MgInBF₆ (space group P312, trigonal), T = 300 K by ML-r2SCAN+U → median lifetime (heat carriers) 0.7 ps